formula, symmetry, system, method, remark, result
amorphous La₀.₆₂Ta₀.₃₁Al₀.₀₇O₁.₈₁, -, -, ML-r²SCAN with HSE06's shift, a learned potential made the glass; this method failed a lab check, predicted optical gap E_opt from Tauc extrapolation 5.2 eV
Y₅LaN₆, C2/m, "neutral v_{La}, La-rich", ML-r2SCAN meta-GGA, -, formation energy E_f 7.6 eV
Ca10Y4Ni3Sb6As2Rh5, Ibam, (011) surface, ML-r2SCAN meta-GGA, -, work function Φ 3.3 eV
Rb₂NiGe₂, Cmcm, -, ML-r²SCAN+rVV10, -, "average LTC at room temperature excluding isotope scattering, from r2SCAN Boltzmann transport calculations 0.9 W m⁻¹ K⁻¹"
"crystalline V₃ZrN₄ gate electrode on a-HfSiO₄, with 2 interfacial O atoms per nm²", -, -, ML-r2SCAN meta-GGA, a learned potential made the glass; this method failed a lab check, metal gate effective work function 4.7 eV
NiGe on β-Ga2O3(100), -, -, ML-r2SCAN meta-GGA, -, interface energy 1.8 J/m^2
V₃CoO₂F₁₁, I4, at 300 K, ML-r²SCAN+U, -, isotope-pure lattice thermal conductivity (LTC) 2.1 W m⁻¹ K⁻¹
NbN(101̄0) [P6̄m2]/NaYS₂(101̄4) [R3̄m] interface, -, -, ML-r²SCAN+rVV10 with HSE06 band edges, this method failed a lab check, Schottky barrier height for electrons 2.1 eV
Nb₃Si₂(100) [P4/mbm] on MoAs₂(021) [Cmc2₁], -, -, ML-r²SCAN+rVV10, this method failed a lab check, work of separation per unit area 3.2 J/m^2
film of WS₂(0001) [P6₃/mmc] on CuGaSe₂(110) [I4̄2d], -, -, ML-r²SCAN+rVV10 with HSE06 band edges, -, valence band lineup (WS₂ measured from CuGaSe₂) 0.2 eV
Cs₄GeSiSe₆, Cm, -, ML-r²SCAN+rVV10, -, electron band mass 1.7 m_0
Ti₂CTe, R3̄m, -, ML-r2SCAN meta-GGA, -, shear elastic modulus 91 GPa